Task: estimate the ML-r2SCAN result for Ba2Al4ZnGe3 in Pm, #6.
Answer: reflectivity at 633 nm 55.5 %

Q: What does ML-r2SCAN give for SrCa3Rh in P42/nmc, #137?
A: The reflectivity at 633 nm is 58.3 %.